Estimated by a model fitted to DFT

According to estimated r²SCAN+rVV10, hexagonal ZnS (0001)B on cubic BaF2 (111) has a work of separation W_sep of 0.37 J m-2.
At the estimated r²SCAN+rVV10 level, B-terminated aluminium diboride-structured HfB2 (0001) covered by Li (110) (remark: this method has passed no lab check, and failed one on pairs that react) shows a work of separation W_sep of 4.31 J m-2.